Approximate values from a learned model for known or invented materials (not calculations):

Zr2Si on a 3C-SiC(100) substrate
functional: ML-r²SCAN with HSE06 band edges
remark: this method failed a lab check
Schottky barrier to the conduction band: 0.5 eV

CrP2 on an AlN(10-10) substrate
functional: ML-r²SCAN with HSE06 band edges
remark: this method failed a lab check
Schottky barrier to the conduction band: 2.3 eV

PdTe2 on 4H-SiC(0001)
functional: ML-r²SCAN with HSE06 band edges
remark: this method failed a lab check
Schottky barrier to the conduction band: 1.1 eV

Ta2C on InP(001)
functional: ML-r²SCAN with HSE06 band edges
remark: this method failed a lab check
Schottky barrier to the conduction band: 0.3 eV

TiAl2 on an O-terminated diamond(111) substrate
functional: ML-r²SCAN with HSE06 band edges
remark: this method failed a lab check
Schottky barrier to the conduction band: 3.2 eV

Cr on an α-Ga2O3(11-20) substrate
functional: ML-r²SCAN with HSE06 band edges
remark: this method failed a lab check
Schottky barrier to the conduction band: 0.3 eV

ScPt3 on an AlAs(001) substrate
functional: ML-r²SCAN with HSE06 band edges
remark: this method failed a lab check
Schottky barrier to the conduction band: 0.8 eV

TiAl2 on an AlSb(001) substrate
functional: ML-r²SCAN with HSE06 band edges
remark: this method failed a lab check
Schottky barrier to the conduction band: 0.9 eV